Estimates, from a fitted model

# ML-estimated lattice parameter a [angstroms]; ML-estimated thermal conductivity k [W/(m K)]; ML-estimated mean atomic volume [Å³/atom]; ML-estimated bulk modulus [GPa]
Cu0.3Ag0.7I (F-43m), 6.252 0.31 32.3 26.8
Er3ZnN (Pm-3m), 4.582 2.4 20.4 96
Ba2P7Rh12 (P-6), 8.29 9 15.60 159
YAuI (P-62m), 5.478 7.7 28.7 39.1
YAgGe (P-62m), 7.12 2.4 20.4 93
ZnAs3Ni10 (P-3m1), 5.932 17 12.07 167
Na2SnF6 (P42/mnm), 6.119 4.1 14.23 33.9
RbBa2Zn2F9 (R-3m), 5.893 1.2 15.65 49.9
Tl2PtF6 (P-3m1), 6.260 0.8 16.29 28.1
GdScNi4 (F-43m), 7.06 16 14.64 131
Ca1.57Y0.26F1.43 (Fm-3m), 7.15 21 20.2 50
Li3CaMnAs3 (R-3), 5.103 2.3 18.87 43.5
K4Mo2Cl10O (I4/mmm), 8.54 0.9 26.1 17.6
HoMn6Si5Ga (P6/mmm), 5.161 6.0 13.57 148
Ta0.23Ti2.77AlC2 (P63/mmc), 3.117 25 12.82 166
EuSi2Pb (Fm-3m), 5.991 9 22.7 59
Cr6FeGe6 (P6/mmm), 5.347 2.5 13.52 135
Gd2.95Pb0.05Fe5O12 (Ia-3d), 13.03 4.6 12.10 157
Mn0.65Ni0.35Ga2O4 (Fd-3m), 8.56 5.2 10.60 198
CaGeCl2 (P63/mmc), 4.505 2.7 26.4 27.4
Na0.6Ag0.4YbF4 (P-6), 7.16 1.7 12.66 82
Na21Tl3Te12O16 (R-3c), 8.46 1.0 22.0 26.6
NdMn4B12 (Im-3), 7.31 19 8.78 207
Sr3GdRu2O9 (P63/mmc), 5.977 1.9 13.52 135
CoAl0.4Ga0.6 (Fm-3m), 3.376 60 11.84 177
CsMgFeF6 (Fd-3m), 9.58 2.2 15.49 48.2
PrNbS3.3Te0.7 (I41/amd), 7.54 1.2 23.9 61
VMg2Sb3 (P63mc), 6.242 2.9 25.7 52
TbLu3 (P63/mmc), 3.848 10 29.9 45.5
CeGe0.75Sn0.25 (P4/mmm), 5.018 1.8 26.9 64
BaAu4Cd2 (I4/mmm), 7.78 20 21.7 74
Sr3LaOs2O9 (P63/mmc), 6.152 1.9 14.02 126